These calculated values have been blurred a little, so none is exact

* alpha-Al2O3, nearest-neighbor pair of yttrium replacing an aluminum atom and substitutional germanium on the aluminum sublattice: approximate HSE06 (remark: Ge_Al–Y_Al(-3) may not be converged; some electrons of Ge_Al–Y_Al(-3) may be the host's own) transition level above valence band (-1/-3) 6.87 eV
* silicon, Zn-on-Si substitution and the H_i defect side by side: approximate HSE06 binding energy for all-neutral constituents 1.72 eV
* 4H-SiC (space group P63mc), N substituting for C and the C_Si substitutional defect side by side: approximate HSE06 binding energy, neutral complex from neutral partners 1.56 eV
* HfZrO4 (space group Pc), C on O's site, an ordered alloy: approximate HSE06 +2/-2 ionization level above the VBM 2.9 eV
* monoclinic HfO2 (space group P21/c), N substituting for O next to N in place of one O atom: approximate HSE06 binding energy of the complex formed via N_O(-1) + N_O(-1) → N_O–N_O(-2) -0.59 eV
* GeO2 (space group P42/mnm), Ar on interstitial sites in charge state 0, rutile: approximate r2SCAN energy barrier for diffusion (excluding formation) (along [0 0 1]) 0.07 eV
* alpha-quartz SiO2, Al occupying one Si site and the K interstitial side by side: approximate HSE06 binding energy evaluated at mid-gap 1.28 eV